ML-r²SCAN gives Fe2NbSi [#139] a daylight transmittance of a 10 nm film of 17.6 %. ML-r²SCAN predicts that Mo4AuAlC2 [P-6m2] has a daylight transmittance of a 10 nm film of 25.2 %. ML-r2SCAN+rVV10 predicts that Tl7Ag6Hg5Pd3 [#216] has a daylight transmittance of a 10 nm film of 24.8 %. ML-r²SCAN gives Sr2MgReO6 [#12] a daylight transmittance of a 10 nm film of 94 %. ML-r²SCAN predicts that Y3Nb2Al4Ni6Pd2 [#75] has a daylight transmittance of a 10 nm film of 22.4 %. ML-r2SCAN+rVV10 predicts that La3Pd [Cmcm] has a daylight transmittance of a 10 nm film of 25.3 %. ML-r2SCAN+rVV10 predicts that Sc4AsS2 [#63] has a daylight transmittance of a 10 nm film of 43.6 %. ML-r²SCAN gives Y4PdAg2Al [#166] a daylight transmittance of a 10 nm film of 38.9 %.